Within ML-r2SCAN meta-GGA, LaAl3 (#194) is found to have an intrinsic resistivity at 300 K of 24.8 uOhm cm.

The (10-10) facet of SrSn5 (#191) was studied in ML-DFT-LDA, where its γ_surf equals 0.53 J/m².

Within ML-r2SCAN meta-GGA, NaBa2Ge2 (#127) is found to have a formation energy from the elements of -0.50 eV atom⁻¹.

Zr2Co on top of InAlP2(001) was studied in ML-r2SCAN meta-GGA, where its specific interfacial energy equals -0.85 J/m².

amorphous Sn68Zn14Al11Ga7 oxide was studied in ML-r2SCAN+rVV10 (remark: a learned potential made the glass), where its modulus of elasticity in tension equals 129 GPa.

Within ML-r2SCAN+rVV10, ZnIn3N4 (#215) is found to have a modulus of rigidity of 44.7 GPa.

Within ML-r2SCAN with HSE06 band edges, F on O's site in GaAl3O6 (R-3) (remark: further charges may be stable) is found to have a trap level Et − Ev (1+/0) of 6.19 eV.

Within ML-HSE06 hybrid DFT, vanadium on the Gd site in GdV3O6 (#62) (remark: further charges may be stable) is found to have a trap level Et − Ev (0/1-) of 1.57 eV.

Within ML-r2SCAN meta-GGA, LaPdGa5 (P4/mmm) is found to have a predicted band-gap energy of 0.00 eV.

MnPoO3 (#62) was studied in ML-r2SCAN meta-GGA, where its ε(0) equals 35.8.

Within ML-r2SCAN meta-GGA, MgIn2SiN4 (#11) (remark: without LO-TO splitting) is found to have a highest-frequency Γ mode without LO–TO splitting of 850 cm^-1.

Y5HfHg3F25 (#146) was studied in ML-r2SCAN meta-GGA, where its ε(0) equals 11.1.

Within ML-r2SCAN meta-GGA, Zr2Se2In (#127) is found to have a modulus of rigidity of 38.2 GPa.

Within ML-r2SCAN+rVV10, C2H3CdCl2N3O (#14) is found to have a me* of 5.0 m₀.

Within ML-r2SCAN meta-GGA, Fr3OsO4 (#139) is found to have a formation energy from the elements of -1.39 eV atom⁻¹.

RaMg2As2 (#186) was studied in ML-r2SCAN+rVV10, where its predicted band-gap energy equals 1.41 eV.